Estimates, from a fitted model

Columns: ML-estimated bandgap [electronvolts]; ML-estimated ΔH_f [eV/atom]; ML-estimated heat conductivity [W/m·K]
Sr3P6Rh2Se3S16 is 1.8 -0.83 1.1
V2PdSe7 is 0.62 -0.53 3.0
Sr3Ga2P4 is 1.6 -1.00 2.2
NaCs0.94Li0.06Cr2O7 is 2.3 -1.92 1.3
orthorhombic B2Se3 (boron selenide) [Pnma] is 2.3 -0.22 8
Sr0.72Cd0.28Ru2O6 is 0.08 -1.45 4.0
Na3AsSe4 is 2.1 -0.81 0.9
ErTl13Sn3Se11 is 0.71 -0.49 0.37
EuMg0.6Cd1.4Sb2 is 0.52 -0.67 1.8
SbMgO(AsO4) is 3.9 -1.93 2.6
K2Ba3(SnS4)2 is 2.9 -1.57 0.9
Cu2Ge0.52Ba0.48SnS4 is 1.7 -0.68 0.80
HfLi2S3 is 2.8 -1.73 1.8
Mn3S0.05Se2.95O10H2 is 4.0 -1.38 1.6
KTa3(SeO6)2 is 4.0 -2.29 2.1
Zn0.4Cu0.6O is 1.8 -1.14 4.9
cubic Cd0.39Hg0.61Te [F-43m] is 0.29 -0.29 1.0
CoPtCl2O8 is 2.9 -0.38 2.5
EuMgBiF is 0.62 -2.01 2.2
Cs0.25Rb2.75Sb2Br9 is 2.5 -1.26 0.33
Rb2HfCl6 (rubidium hafnium chloride) is 5.3 -2.30 0.9
ordered Ga0.625In0.375As0.25P0.75 is 1.9 -0.44 8
Y2Ge3S4O18 is 5.9 -2.08 3.2
Ca2CdMoO6 is 2.8 -2.51 2.2